Estimated by a model fitted to DFT

Compound; Space group; Case; Theory; Result
4H-SiC; -; P on the C site paired with the Si vacancy; ML-estimated HSE06; binding energy (attraction positive) for P_C(+1) + v_Si(-2) → P_C–v_Si(-1) 3.13 eV
diamond cubic Si; Fd-3m; nearest-neighbor pair of a Na_i interstitial and a bismuth atom occupying a silicon site; surrogate HSE06; binding energy (positive if they attract) (Fermi level at the valence band's top) -0.34 eV
monoclinic ZrO2; P21/c; substitutional Hf on the Zr sublattice next to Se at an O site; ML-predicted HSE06; binding energy (positive if they attract) (Hf_Zr(0) + Se_O(+4) → Hf_Zr–Se_O(+4)) 0.05 eV
HfO2; Pca21; 1NN complex of an extra Fe atom between lattice sites with F on the O sublattice; estimated HSE06; defect-pair binding energy for F_O(+1) + Fe_i(+1) → F_O–Fe_i(+2) -0.13 eV
wurtzite GaN; -; single Li atom replacing Ga as a nearest neighbour of the Br-on-N substitution; estimated HSE06; binding energy for E_F pinned at mid-gap 2.96 eV
zinc-blende GaAs; F-43m; Co interstitial directly beside Ge on the Ga sublattice; estimated HSE06; binding energy (positive if they attract) (between neutral defects) -0.18 eV
α-Al2O3; -; Ge on the Al sublattice as a nearest neighbour of W at a site normally held by Al; ML-predicted HSE06; fixed-charge binding energy for Ge_Al(+1) + W_Al(+2) → Ge_Al–W_Al(+3) -0.82 eV
wurtzite AlN; P63mc; complex of Ta at an Al site and Y in place of one Al atom; ML-predicted HSE06; binding energy (positive if they attract) (Fermi level at mid-gap) 0.11 eV
wurtzite ZnO; P63mc; P_O substitution paired with Y on the Zn site; ML-HSE06; pair binding energy (P_O(0) + Y_Zn(+1) → P_O–Y_Zn(+1)) 0.09 eV
cubic Y2O3; Ia-3; Co_i-Na_i pair; ML-HSE06; binding energy for Co_i(0) + Na_i(+1) → Co_i–Na_i(+1) 0.1 eV
crystalline InGaZnO4, with Ga and Zn ordered in rows; -; substitutional Ge on the Zn site and substitutional Hf on the Ga site side by side; surrogate HSE06; neutral binding energy -0.52 eV
diamond-cubic Ge; Fd-3m; Cu on Ge's site next to Sb on Ge's site; ML-estimated HSE06; neutral-state association energy 1.37 eV
monoclinic Ga2O3; -; As on O's site next to Ti on Ga's site; ML-HSE06; association energy for As_O(-1) + Ti_Ga(0) → As_O–Ti_Ga(-1) -0.02 eV
BN; F-43m; Mg on B's site next to Sn on B's site; ML-HSE06; binding energy (positive if they attract) (Mg_B(-1) + Sn_B(-1) → Mg_B–Sn_B(-2)) 0.04 eV
C; Fd-3m; nearest-neighbor pair of interstitial copper and nickel replacing a carbon atom; ML-predicted HSE06; binding energy (positive if they attract) (Ni_C(-1) + Cu_i(0) → Ni_C–Cu_i(-1)) 3.32 eV
Hf0.5Zr0.5O2 in hafnia's polar orthorhombic form, with Hf and Zr in alternate (001) planes; -; C on O's site next to Sr on Hf's site; estimated HSE06; binding energy (positive if they attract) (C_O(+6) + Sr_Hf(-2) → C_O–Sr_Hf(+4)) 2.81 eV
α-quartz SiO2; P3221; C on Si's site next to interstitial Li; surrogate HSE06; binding energy of the pair in charge state 0 1.89 eV
zinc-blende ZnSe; -; single C interstitial in the first coordination shell of substitutional Cu on the Zn site; surrogate HSE06; association energy for Cu_Zn(-1) + C_i(-1) → Cu_Zn–C_i(-2) -0.09 eV
bixbyite In2O3; Ia-3; Ca_In substitution next to Cu replacing an In atom; ML-predicted HSE06; complex binding energy for total charge -3 -0.69 eV
hafnon, HfSiO4; -; nearest-neighbour pair of B substituting for Si and the Be-on-Si substitution; ML-estimated HSE06; complex binding energy with E_F at the valence band's top 0.59 eV
2H-WSe2; P63/mmc; In substituting for W directly beside one Si atom in place of a host W atom; estimated HSE06; fixed-charge binding energy for In_W(-1) + Si_W(-1) → In_W–Si_W(-2) 0.07 eV
rock-salt MgO; -; substitutional P on the O sublattice paired with a Zr atom occupying a Mg site; surrogate HSE06; binding energy associated with P_O(+3) + Zr_Mg(+2) → P_O–Zr_Mg(+5) -1.76 eV
zinc-blende InP; F-43m; Sn on In's site next to interstitial N; surrogate HSE06; binding energy, neutral complex from neutral partners 1.09 eV
zinc-blende SiGe; -; nearest-neighbor pair of a nitrogen atom at an interstitial site and substitutional silver on the germanium sublattice, an ordered alloy; surrogate HSE06; binding energy (positive if they attract) (Ag_Ge(0) + N_i(0) → Ag_Ge–N_i(0)) 1.04 eV